Machine-learning estimates, not calculations

Q: What does ML-r2SCAN+rVV10 give for Fm-3m PtIn2(110) on I-43m Pd16S7(110)?
A: The interface separation energy is 2.53 J m-2.

Task: estimate the ML-r2SCAN+rVV10 result for anti-CdI2-structured Nb<sub>2</sub>C(01−11) with a Pb(001) overlayer (remark: this method has passed no lab check, and failed one on pairs that react).
Answer: work of interfacial separation per unit area 1.77 J m-2

Q: What does ML-r2SCAN+rVV10 give for P42/mnm TiO2(100) on Fm-3m KCl(100)?
A: The interface separation energy is 0.36 J m-2.

Q: What does ML-r2SCAN+rVV10 give for Fm-3m Ag(111) on Fm-3m ZrB12(111)?
A: The interface separation energy is 2.46 J m-2.